Machine-learning estimates, not calculations

ML-predicted r2SCAN+rVV10 run on tetragonal Co2B (101)/1T-PtTe2 (0001) interface finished: W_sep = 1.7 J m⁻²
ML-predicted r2SCAN+rVV10 run on face-centered cubic Rh (100)/hexagonal Hf5Al3N (10-10) interface finished: W_sep = 5.8 J m⁻²
ML-predicted r2SCAN+rVV10 run on 413 MAX phase AlTi4N3 (0001)/4H SiC (0001)B interface (remark: this method failed a lab check: work of separation) finished: W_sep = 6.1 J m⁻²
ML-predicted r2SCAN+rVV10 run on R-3c AlF3(01-12) on I4/mmm Sr2TiO4(110) finished: W_sep = 1.1 J m⁻²